Properties predicted by machine learning for possibly hypothetical materials (not calculations).

When a (21-30)-oriented surface of La7Ni5In6Ge3 (P-6) is calculated with ML-DFT (r2SCAN), the E_vac − EF is 3.1 eV.